Machine-learning estimates, not calculations

| Crystal | Theory | Remark | Ideal work of separation (W_sep) [J m⁻²] |
|---|---|---|---|
| cubic FeCo(110) with an orthorhombic ScGe2(021) overlayer | ML-estimated r2SCAN+rVV10 | - | 3.11 |
| cubic GaSb(110) with a bcc Na(110) overlayer | ML-estimated r2SCAN+rVV10 | this method failed a lab check: work of separation | 0.99 |
| α-Ti2Se(110) with a trigonal TiTe2(0001) overlayer | ML-estimated r2SCAN+rVV10 | - | 1.78 |
| cubic YPd3(100) with an α-Al(111) overlayer | ML-estimated r2SCAN+rVV10 | - | 3.96 |
| tetragonal Dy2O2Te(101) with a bcc Mo(100) overlayer | ML-estimated r2SCAN+rVV10 | this method failed a lab check: work of separation | 1.9 |
| ferroelectric orthorhombic HfO2(110) with a hcp Os(0001) overlayer | ML-estimated r2SCAN+rVV10 | this method failed a lab check: work of separation | 2.04 |
| tetragonal ThOS(001) with a trigonal La2O3(0001) overlayer | ML-estimated r2SCAN+rVV10 | - | 0.67 |
| P4/mbm Nb3Si2(110) on C2/m TaSb2(10-1) | ML-estimated r2SCAN+rVV10 | - | 3.2 |
| perovskite LaRhO3(001) with a hexagonal WSe2(0001) overlayer | ML-estimated r2SCAN+rVV10 | - | 0.41 |
| hexagonal FeSn(0001) with a hexagonal Ru(0001) overlayer | ML-estimated r2SCAN+rVV10 | - | 4.89 |
| Pnma Ni3B(011) on I41/amd Mg2NF(001) | ML-estimated r2SCAN+rVV10 | this method failed a lab check: work of separation | 2.19 |
| fcc Pt(111) with a cubic YZn(110) overlayer | ML-estimated r2SCAN+rVV10 | - | 4.62 |